ML estimates for materials that may not exist.

orthorhombic Ba2 Bi1 Mg1 Sb1 in Cmc21, No. 36, Pb-on-Bi substitution (Pb_{Bi}) | ML-DFT-HSE06 (remark: further charges may be stable) | (0/-1) CTL above the VBM: 0.34 eV
hexagonal O3 Sc1 Y1 in P63cm, No. 185, Zr-on-Sc substitution (Zr_{Sc}) | ML-DFT-HSE06 (remark: further charges may be stable) | (0/-1) CTL above the VBM: 4.67 eV
trigonal Lu2 O2 Se1 in P-3m1, No. 164, Cu-on-Lu substitution (Cu_{Lu}) | ML-DFT-HSE06 (remark: further charges may be stable) | (0/-1) CTL above the VBM: 0.10 eV
orthorhombic ordered In0.5Al0.5N in Pna21, No. 33, Mg-on-Al substitution (Mg_{Al}) | ML-DFT-HSE06 (remark: further charges may be stable) | (0/-1) CTL above the VBM: 0.50 eV
low-BaSi2O5, Zr-on-Si substitution (Zr_{Si}) | ML-r2SCAN with HSE06 band edges (remark: further charges may be stable) | (0/-1) CTL above the VBM: 6.28 eV
cubic ordered Mg0.125Cd0.875S in F-43m, No. 216, Cd-on-S antisite (Cd_{S}) | ML-DD-RSH-CAM (remark: further charges may be stable) | (0/-1) CTL above the VBM: 3.20 eV
orthorhombic Mg3 Mo1 N4 in Pmn21, No. 31, Mn-on-Mo substitution (Mn_{Mo}) | ML-DFT-HSE06 (remark: further charges may be stable) | (0/-1) CTL above the VBM: 1.84 eV
orthorhombic Cd2 S1 Se2 Zn1 in Cmc21, No. 36, Ga-on-Se substitution (Ga_{Se}) | ML-DD-RSH-CAM (remark: further charges may be stable) | (0/-1) CTL above the VBM: 2.21 eV
cubic Li1 Te1 in F-43m, No. 216, N-on-Te substitution (N_{Te}) | ML-DFT-HSE06 (remark: further charges may be stable) | (0/-1) CTL above the VBM: 0.74 eV
triclinic Ba6 F34 Mg11 in P-1, No. 2, Te-on-F substitution (Te_{F}) | ML-DFT-HSE06 (remark: further charges may be stable) | (0/-1) CTL above the VBM: 5.05 eV
tetragonal As1 Ba1 F1 Mg1 in P4/nmm, No. 129, Cr-on-Mg substitution (Cr_{Mg}) | ML-DD-RSH-CAM (remark: further charges may be stable) | (0/-1) CTL above the VBM: 1.45 eV
orthorhombic Bi1 Br1 O2 Sr1 in Cmcm, No. 63, Sn-on-Bi substitution (Sn_{Bi}) | ML-r2SCAN with HSE06 band edges (remark: further charges may be stable) | (0/-1) CTL above the VBM: 2.05 eV
monoclinic InNbO4, vanadium-on-Nb substitution | ML-r2SCAN with HSE06 band edges (remark: further charges may be stable) | (0/-1) CTL above the VBM: 3.30 eV
BaZr4O9 in Pmmn, Zr vacancy | ML-r2SCAN with HSE06 band edges (remark: further charges may be stable) | (0/-1) CTL above the VBM: 1.60 eV
Sr3MgGeN4 in Pnna, Li on Sr's site | ML-r2SCAN with HSE06 band edges (remark: further charges may be stable) | (0/-1) CTL above the VBM: 0.52 eV
triclinic AgCN4H4 in P-1, No. 2, S-on-C substitution (S_{C}) | ML-DFT-HSE06 (remark: further charges may be stable) | (0/-1) CTL above the VBM: 3.25 eV
SiIrSe in P21, N on Se's site | ML-r2SCAN with HSE06 band edges (remark: further charges may be stable) | (0/-1) CTL above the VBM: 0.28 eV
monoclinic ordered Sn0.5Si0.5O2 in C2, No. 5, Sn monovacancy (V_{Sn}) | ML-r2SCAN with HSE06 band edges (remark: further charges may be stable) | (0/-1) CTL above the VBM: 2.54 eV
Mg5Y6S14 in Cmc21, Mg on Y's site | ML-DFT-HSE06 (remark: further charges may be stable) | (0/-1) CTL above the VBM: 0.33 eV
tetragonal In2 P4 Sn1 Zn1 in I-42m, No. 121, Ni-on-Sn substitution (Ni_{Sn}) | ML-r2SCAN with HSE06 band edges (remark: further charges may be stable) | (0/-1) CTL above the VBM: 0.44 eV
orthorhombic ordered RbNa0.5Li0.5S in Cmcm, No. 63, Ca-on-Rb substitution (Ca_{Rb}) | ML-DD-RSH-CAM (remark: further charges may be stable) | (0/-1) CTL above the VBM: 5.03 eV
ZnInAlO4 in Cmcm, Mg on In's site | ML-DFT-HSE06 (remark: further charges may be stable) | (0/-1) CTL above the VBM: 0.70 eV
cubic Al2 Mg1 O4 in Fd-3m, No. 227, native O interstitial (O_{i}) | ML-r2SCAN with HSE06 band edges (remark: further charges may be stable) | (0/-1) CTL above the VBM: 4.45 eV
orthorhombic Cu2 S3 Si1 in Cmc21, No. 36, N-on-Si substitution (N_{Si}) | ML-r2SCAN with HSE06 band edges (remark: further charges may be stable) | (0/-1) CTL above the VBM: 0.66 eV
Mg2ZrO4 in P4122, Zr on Mg's site | ML-r2SCAN with HSE06 band edges (remark: further charges may be stable) | (0/-1) CTL above the VBM: 5.37 eV
orthorhombic Ga1 Mg2 N4 Sb1 in Pmn21, No. 31, In-on-Ga substitution (In_{Ga}) | ML-r2SCAN with HSE06 band edges (remark: further charges may be stable) | (0/-1) CTL above the VBM: 3.32 eV
rhombohedral Ca4 H1 In1 S6 in R-3m, No. 166, In monovacancy (V_{In}) | ML-DD-RSH-CAM (remark: further charges may be stable) | (0/-1) CTL above the VBM: 1.46 eV
HfSe2 in P-3m1, Nb on Hf's site | ML-DFT-HSE06 (remark: further charges may be stable) | (0/-1) CTL above the VBM: 0.88 eV
wadeite (K2ZrSi3O9), Al-on-Zr substitution (Al_{Zr}) | ML-DFT-HSE06 (remark: further charges may be stable) | (0/-1) CTL above the VBM: 1.22 eV
AgAlTeSe in I212121, Mo on Se's site | ML-r2SCAN+rVV10 with HSE06 band edges (remark: further charges may be stable) | (0/-1) CTL above the VBM: 1.32 eV
orthorhombic B3 Si1 in Imma, No. 74, P-on-Si substitution (P_{Si}) | ML-r2SCAN with HSE06 band edges (remark: further charges may be stable) | (0/-1) CTL above the VBM: 1.91 eV
cubic ordered GaSb0.125As0.875 in F-43m, No. 216, Au-on-Ga substitution (Au_{Ga}) | ML-DD-RSH-CAM (remark: further charges may be stable) | (0/-1) CTL above the VBM: 0.27 eV